Estimates for ideal, clean interfaces

Crystal; Functional; Remark; Result
cubic SrMg(110)/monoclinic Ni₃Sn₄(20-1) stack; ML-r²SCAN+rVV10; -; work per unit area to separate the interface into two free surfaces 1.89 J m-2
Im-3m Cr(100) on I-42m Cu2ZnSiTe4(001); ML-r²SCAN+rVV10; this method failed a lab check: work of separation; work per unit area to separate the interface into two free surfaces 1.8 J m-2
antimony(0001) in contact with rutile-type magnesium fluoride (110); ML-r²SCAN+rVV10; this method failed a lab check: a work of adhesion's change between two substrates; reversible work per unit area to separate the interface into two free surfaces 0.25 J m-2
hexagonal scandium diboride (0001)/cubic LaRu₂(100) stack; ML-r²SCAN+rVV10; -; work per unit area to separate the interface into two free surfaces 5.09 J m-2
WC-type zirconium monotelluride (11-20)/bcc chromium(100) stack; ML-r²SCAN+rVV10; -; work per unit area to separate the interface into two free surfaces 1.59 J m-2
P63/mmc Ti2GaC(0001) on Cmcm InI(010); ML-r²SCAN+rVV10; this method failed a lab check: work of separation; work per unit area to separate the interface into two free surfaces 1.92 J m-2
orthorhombic FeAl₃Si₂(001)/cubic lutetium monosulfide (100) stack; ML-r²SCAN+rVV10; -; work per unit area to separate the interface into two free surfaces 1.81 J m-2
cubic lead sulfide (111)/cubic aluminum arsenide (111)A stack; ML-r²SCAN+rVV10; -; work per unit area to separate the interface into two free surfaces 0.58 J m-2
tetragonal lanthanum oxyfluoride (001)/cubic aluminum phosphide (110) stack; ML-r²SCAN+rVV10; -; work per unit area to separate the interface into two free surfaces 1.49 J m-2
cubic titanium nitride (100)/hexagonal iron monostannide (10-10) stack; ML-r²SCAN+rVV10; -; work per unit area to separate the interface into two free surfaces 1.21 J m-2
bct indium(001)/tetragonal dicobalt boride (211) stack; ML-r²SCAN+rVV10; -; work per unit area to separate the interface into two free surfaces 2.38 J m-2
I4/mcm Co2B(110) on R32 Ni3Se2(10-11); ML-r²SCAN+rVV10; -; work per unit area to separate the interface into two free surfaces 2.56 J m-2
cubic Nb₃Pt(111)/fcc copper(100) stack; ML-r²SCAN+rVV10; -; work per unit area to separate the interface into two free surfaces 3.53 J m-2
rhombohedral NaErS₂(10-14)/cubic zinc sulfide (110) stack; ML-r²SCAN+rVV10; -; work per unit area to separate the interface into two free surfaces 0.66 J m-2
zirconium(0001) in contact with zirconia(110) (polar orthorhombic hafnia type); ML-r²SCAN+rVV10; this method failed a lab check: a work of adhesion's change between two substrates; reversible work per unit area to separate the interface into two free surfaces 2.47 J m-2
I4/mcm Cr5B3(001) on I-4 Cu2ZnSnS4(100); ML-r²SCAN+rVV10; this method failed a lab check: work of separation; work per unit area to separate the interface into two free surfaces 3.18 J m-2
Pb(001) on CeO2(111) (fluorite structure); ML-r²SCAN+rVV10; this method failed a lab check: a work of adhesion's change between two substrates; reversible work per unit area to separate the interface into two free surfaces 0.68 J m-2
cubic LaPt₂(110)/cubic sodium chloride (110) stack; ML-r²SCAN+rVV10; this method failed a lab check: work of separation; work per unit area to separate the interface into two free surfaces 0.93 J m-2
tetragonal copper gallium sulfide (101)/orthorhombic SrN₆(113) stack; ML-r²SCAN+rVV10; -; work per unit area to separate the interface into two free surfaces 0.68 J m-2
cubic rubidium hexachloroplatinate (111)/rhombohedral nickel chloride (0001) stack; ML-r²SCAN+rVV10; -; work per unit area to separate the interface into two free surfaces 0.22 J m-2
delafossite PtCoO₂(01-12)/L12 NbRh₃(110) stack; ML-r²SCAN+rVV10; -; work per unit area to separate the interface into two free surfaces 3.12 J m-2
rhombohedral nickel carbide (01-12)/tetragonal Hf₂Ge(211) stack; ML-r²SCAN+rVV10; -; work per unit area to separate the interface into two free surfaces 4.12 J m-2
tetragonal V₈N(110)/cubic germanium(100) stack; ML-r²SCAN+rVV10; this method failed a lab check: work of separation; work per unit area to separate the interface into two free surfaces 3.35 J m-2
P-3m1 CaMg2Sb2(0001) on I4/mmm OsAl2(001); ML-r²SCAN+rVV10; -; work per unit area to separate the interface into two free surfaces 1.26 J m-2